Crystal & Symmetry & Case & Theory & Remark & Result \\
\hline
Gd$_{4}$Po$_{3}$S$_{4}$ & No. 12 & $\mathrm{Gd_{S}}$, in the growth that favours it most & ML-r2SCAN with HSE06 band edges & further charges may be stable & formation energy with Fermi level in mid gap 3.42 eV \\
Al$_{2}$Se$_{5}$Zn$_{2}$ & No. 5 & - & ML-r2SCAN+rVV10 & - & formation energy -0.93 eV/atom \\
NbLa3 & Immm & - & ML-DFT (r2SCAN) & - & shear modulus 17.4 GPa \\
Sc$_{2}$Si$_{2}$O$_{7}$ (scandium disilicate) & No. 92 & $\mathrm{N_{O}}$ & an ML model of the study of a defect (r2SCAN, against HSE06's band edges) & further charges may be stable & defect's formation energy in mid-gap, under the growth that favours it 1.76 eV \\